Learned estimates of DFT results for materials that may not exist (not first-principles results)

1. ZnLaInSe4 in P21/m: ML-r2SCAN+rVV10 atomic volume 26.3 Å^3/atom
2. hexagonal TeO3 in P6, hexagonal: ML-r2SCAN+U atomic volume 12.2 Å^3/atom
3. orthorhombic strontium gallium carbide (Sr2GaC3) in Pmmm, orthorhombic: ML-r2SCAN+rVV10 atomic volume 19.0 Å^3/atom
4. hexagonal AlPd3 intermetallic in P63/mmc, hexagonal: ML-DFT-r2SCAN atomic volume 14.5 Å^3/atom
5. monoclinic Ta2NbCr4Sn2S6 in Pm, monoclinic: ML-DFT-r2SCAN atomic volume 18.4 Å^3/atom
6. Er3AuC3 in Pnma: ML-DFT-r2SCAN atomic volume 16.4 Å^3/atom
7. tetragonal francium barium iridium selenide (FrBaIr4Se4) in P4/mmm, tetragonal: ML-DFT-r2SCAN atomic volume 24.5 Å^3/atom
8. monoclinic CsNb3SeCl7 in P21/c, monoclinic: ML-r2SCAN+rVV10 atomic volume 25.0 Å^3/atom